Ga2BaDy (space group Fmm2) was studied in ML-DFT (r2SCAN), where its density of states at the Fermi level equals 0.62 per eV per atom.